1. SnAs4Se7 (space group P-3m1): ML-vdW-DF-cx E_form -0.16 eV atom⁻¹